Estimated by a model fitted to DFT

{"compound": "polar orthorhombic HfO2", "space_group": "Pca21", "system": "substitutional Se on the O sublattice next to the O vacancy", "method": "ML-estimated HSE06", "remark": "shallow levels aren't counted", "transition level above valence band (0/-2) [eV]": 5.3}
{"compound": "theta-Al2O3", "system": "nearest-neighbour configuration of Na at an interstitial site and the Al-on-O substitution", "method": "ML-HSE06", "remark": "shallow levels aren't counted", "transition level above valence band (+2/+1) [eV]": 3.57}
{"compound": "wurtzite GaN", "space_group": "P63mc", "system": "Ca_Ga-Ta_Ga pair", "method": "surrogate HSE06", "remark": "shallow levels aren't counted", "+1/0 ionization level above the VBM [eV]": 2.99}